Output of a DFT surrogate for materials that may not exist (not simulated directly).

Task: estimate the ML-r2SCAN+rVV10 result for amorphous Mo61Hf39 oxide (remark: a learned potential made the glass).
Answer: density 6.02 g/cm³

Q: What does ML-r2SCAN+rVV10 give for a-Ag0.26Sb0.31Te0.32Se0.11 (remark: a learned potential made the glass)?
A: The density is 6.65 g/cm³.

Q: What does ML-r2SCAN+rVV10 give for a-Nb0.67Ta0.33O2.5 (remark: a learned potential made the glass)?
A: The density is 5.15 g/cm³.

Q: What does ML-r2SCAN+rVV10 give for amorphous Si46Y37C17 oxide (remark: a learned potential made the glass)?
A: The density is 3.60 g/cm³.

Task: estimate the ML-r2SCAN+rVV10 result for a-Al0.77B0.16Zr0.07O1.53 (remark: a learned potential made the glass).
Answer: density 3.22 g/cm³

Task: estimate the ML-r2SCAN+rVV10 result for amorphous In58Zn34Ni8 oxide (remark: a learned potential made the glass).
Answer: density 6.48 g/cm³

Q: What does ML-r2SCAN+rVV10 give for a-Ti0.23Ge0.57Sb0.12P0.08 (remark: a learned potential made the glass)?
A: The density is 5.48 g/cm³.

Task: estimate the ML-r2SCAN+rVV10 result for a-Al0.55Mg0.35In0.1O1.325 (remark: a learned potential made the glass).
Answer: density 3.52 g/cm³

Q: What does ML-r2SCAN+rVV10 give for a-Sn0.73La0.13Hf0.09Ga0.05O1.91 (remark: a learned potential made the glass)?
A: The density is 6.72 g/cm³.

Task: estimate the ML-r2SCAN+rVV10 result for a-Zn0.4In0.04As0.12P0.44 (remark: a learned potential made the glass).
Answer: density 4.57 g/cm³

Q: What does ML-r2SCAN+rVV10 give for a-Ga0.35In0.29Zn0.2Zr0.16O1.48 (remark: a learned potential made the glass)?
A: The density is 5.82 g/cm³.

Task: estimate the ML-r²SCAN result for Co0.75Al0.18Hf0.03Si0.04 metallic glass (remark: a learned potential made the glass).
Answer: density 7.89 g/cm³

Q: What does ML-r2SCAN+rVV10 give for a-In0.69Sn0.17Si0.14O1.655 (remark: a learned potential made the glass)?
A: The density is 6.24 g/cm³.

Q: What does ML-r2SCAN+rVV10 give for amorphous Ge39Te53Se8 (remark: a learned potential made the glass)?
A: The density is 5.33 g/cm³.

Q: What does ML-r2SCAN+rVV10 give for a-Si0.39Ta0.3Zr0.22Y0.09O2.105 (remark: a learned potential made the glass)?
A: The density is 4.93 g/cm³.

Q: What does ML-r2SCAN+rVV10 give for amorphous tungsten aluminum oxynitride (Al/(W+Al) = 0.3, N/(N+O) = 0.6) (remark: a learned potential made the glass)?
A: The density is 7.58 g/cm³.

Task: estimate the ML-r2SCAN+rVV10 result for a-Ge0.52Al0.48O1.76 (remark: a learned potential made the glass).
Answer: density 3.82 g/cm³

Q: What does ML-r²SCAN give for Co0.63Fe0.29B0.08 metallic glass (remark: a learned potential made the glass)?
A: The density is 8.29 g/cm³.

Q: What does ML-r2SCAN+rVV10 give for amorphous aluminum hafnium oxynitride (Hf/(Al+Hf) = 0.12, N/(N+O) = 0.43) (remark: a learned potential made the glass)?
A: The density is 4.20 g/cm³.

Task: estimate the ML-r2SCAN+rVV10 result for amorphous niobium silicon oxynitride (Si/(Nb+Si) = 0.05, N/(N+O) = 0.5) (remark: a learned potential made the glass).
Answer: density 4.92 g/cm³

Task: estimate the ML-r²SCAN result for a-Fe0.35Co0.16B0.49 (remark: a learned potential made the glass).
Answer: density 6.84 g/cm³

Q: What does ML-r2SCAN+rVV10 give for amorphous Si52Y39Co9 oxynitride with 15% N (remark: a learned potential made the glass)?
A: The density is 3.93 g/cm³.

Q: What does ML-r2SCAN+rVV10 give for a-Na0.6Zr0.22Si0.18O1.1 (remark: a learned potential made the glass)?
A: The density is 3.27 g/cm³.

Task: estimate the ML-r2SCAN+rVV10 result for a-Ge0.05As0.06S0.89 (remark: a learned potential made the glass).
Answer: density 2.24 g/cm³